Machine-learning estimates, not calculations

We ran estimated HSE06 on the Fe_Hf-S_O complex in monoclinic HfO2 (space group P21/c) and found that its complex binding energy, Fe_Hf(-1) + S_O(+4) → Fe_Hf–S_O(+3) is 2.29 eV.

We ran surrogate HSE06 on a complex of arsenic substituting for silicon and germanium in place of one silicon atom in diamond cubic Si (space group Fd-3m) and found that its Fermi-level-dependent binding energy at the conduction band's bottom is -0.01 eV.

When a nearest-neighbor pair of substitutional Be on the Zn sublattice and Al at an In site in InGaZnO4 (space group P2/m) (an ordered alloy) is calculated with ML-predicted HSE06, the neutral binding energy is -0.05 eV.

When the Na_i defect paired with B on the Si sublattice at nearest-neighbour distance in 4H-SiC (space group P63mc) is calculated with ML-predicted HSE06, the binding energy with pair and constituents neutral is 3.77 eV.